A fitted model's guesses

ML-r²SCAN predicts that NaMg$_2$CoH$_8$ (sodium magnesium cobalt hydride) in C2/c has an effective mass of electrons of 0.7 m₀.
ML-r2SCAN+rVV10 gives the WN (0001)/CaPtF$_6$ (01$\bar{1}$2) interface (remark: this method failed a lab check) a W$_{sep}$ of 4.0 J/m².
ML-r2SCAN+U predicts that Mn$_2$O(PO$_4$) in C2/c has an effective mass of electrons of 2.7 m₀.
ML-r2SCAN with HSE06 band edges predicts that a Hf$_5$Sn$_3$ contact on c-BN (001) (remark: this method failed a lab check) has an electron barrier height of 3.0 eV.